Estimated by a model fitted to DFT

ML-r2SCAN+rVV10 run on R-3c Ga2O3(01-12) on Pmc21 InGaN2(010) [wurtzite (10-10)] finished: W_sep = 1.6 J/m^2
ML-r2SCAN+rVV10 run on Pm-3m LaSn3(111) on I4/mcm Co2B(101) finished: W_sep = 2.8 J/m^2
ML-r2SCAN+rVV10 run on Pnma LaYO3(001) on P21/c NdSe2(100) finished: W_sep = 1.2 J/m^2
ML-r2SCAN+rVV10 run on Pm-3n Mo3Ge(100) on Fm-3m ThN(100) finished: W_sep = 3.1 J/m^2
ML-r2SCAN+rVV10 run on Cmce Ga(001) on Pnma Co2Si(100) finished: W_sep = 3.9 J/m^2
ML-r2SCAN+rVV10 run on Pbcn Mo2C(101) on a P63/mmc Pt2Si3(0001) substrate finished: W_sep = 3.7 J/m^2
ML-r2SCAN+rVV10 run on Im-3m Cs(110) on a Fd-3m LiGa(100) substrate finished: W_sep = 0.6 J/m^2
ML-r2SCAN+rVV10 run on Fd-3m SrPd2(100) on a Fm-3m Co2MnAl(110) substrate finished: W_sep = 2.8 J/m^2
ML-r2SCAN+rVV10 run on Pa-3 CuS2(100) on a Fm-3m NaI(100) substrate (remark: this method failed a lab check: work of separation) finished: W_sep = 0.2 J/m^2
ML-r2SCAN+rVV10 run on K(110)–La2O3(0001) (A-type sesquioxide structure) interface (remark: this method failed a lab check: a work of adhesion's change between two substrates) finished: W_sep = 0.4 J/m^2
ML-r2SCAN+rVV10 run on Fm-3m Rh(111) on a Pnma SrCaSi(001) substrate (remark: this method failed a lab check: work of separation) finished: W_sep = 2.9 J/m^2
ML-r2SCAN+rVV10 run on P63/mmc Ru(0001) on Pm-3m BaNbO3(110) finished: W_sep = 1.9 J/m^2
ML-r2SCAN+rVV10 run on R-3c LaCuO3(11-20) on Fd-3m YIr2(110) finished: W_sep = 4.5 J/m^2
ML-r2SCAN+rVV10 run on Al(111)–Ta2O5(100) (B-type pentoxide structure) interface (remark: this method failed a lab check: a work of adhesion's change between two substrates) finished: W_sep = 1 J/m^2
ML-r2SCAN+rVV10 run on Cmcm ZrSi2(010) on a Pnma NaMgF3(010) substrate (remark: this method failed a lab check: work of separation) finished: W_sep = 1.4 J/m^2
ML-r2SCAN+rVV10 run on P-6m2 TaN(10-10) on a Cmcm Sr3Sn2O7(100) substrate (remark: this method failed a lab check: work of separation) finished: W_sep = 1.2 J/m^2